# Values estimated by a neural network

compound & space group & theory & estimated E$_{g}$ (direct) [eV] \\
\hline
ZrSnI$_{6}$ & #163 & ML-hybrid DFT (HSE06) & 2.17 \\